Throughout this document, values are a machine-learned model's estimates of what the named functional would produce, not calculations or measurements. Some random noise has been added.

For Fe(110) on WO3(001) (monoclinic tungsten trioxide structure) with 3.7 atoms/nm² of O trapped beneath the film (remark: this method failed a lab check: a work of adhesion's change between two substrates), ML-estimated r²SCAN+rVV10 gives the interfacial work of separation as 1.0 J/m^2.
For TiSi-terminated Ti5Si3(0001) (Mn5Si3 structure) covered first with 5.2e14 H atoms per square centimetre and then with Cu(001) (remark: not checked against measurements), the ML-estimated r2SCAN relaxed work of separation (cost per unit area of detaching the film, with the impurity on the more favourable face) is about 2.18 J/m^2.
The binding energy (positive if they attract) (between neutral defects) that ML-estimated HSE06 assigns to Au at an interstitial site paired with Li at an interstitial site (Au_{i}–Li_{i}) in 3C-silicon carbide is about 1.28 eV.
The short answer is that the ML-estimated r²SCAN+rVV10 relaxed adhesion energy (work per area to split the interface, minimized over which surface keeps the impurity) for Cr(110)/La2O3(0001) (A-type sesquioxide structure) with 12.2 atoms/nm² of Cl between film and substrate (remark: this method failed a lab check: a work of adhesion's change between two substrates) is 0.7 J/m^2.
ML-estimated HSE06 puts the binding energy of the complex (neutral defects, energy released on pairing) for the Li(Al)–Co(i) pair in 2H-AlN at 6.40 eV.
Result for the complex formed when an interstitial Zn atom joins the dopant-decorated vacancy P3V in diamond-cubic Ge (#227) (remark: all defects neutral), ML-estimated HSE06 level, stepwise interstitial binding energy: 4.3 eV.
The work of adhesion (energy per area to part the interface into relaxed surfaces, leaving the impurity where the energy is lower) for the W(110)/C-terminated W2C(110) (ζ-Fe2N structure) interface with S at a dose of 5.6e14 cm^-2 (remark: not checked against measurements), according to ML-estimated r2SCAN, is 0.60 J/m^2.
Result for the complex formed by a chlorine substitutional and aluminum at an interstitial site (Cl$_{\mathrm{Si}}$–Al$_{\mathrm{i}}$) in Si (silicon), ML-estimated HSE06 level, E$_b$ (neutral defects, energy released on pairing): 3.2 eV.
